Machine-learning estimates, not calculations

| compound | space group | system | method | remark | transition level below conduction band (-2/-4) [eV] |
|---|---|---|---|---|---|
| HfZrO4 | Pc | complex of Te at a site normally held by O and interstitial Cr at nearest-neighbour separation, an ordered alloy | ML-estimated HSE06 | shallow levels aren't counted | 0.1 |